These calculated values have been blurred a little, so none is exact

alpha-Al2O3 (space group R-3c), C at an O site
functional: approximate HSE06
remark: C_O(+6) may not be converged; C_O(+4) may not be converged
energy of the +6/+4 transition below the conduction band bottom: 6.96 eV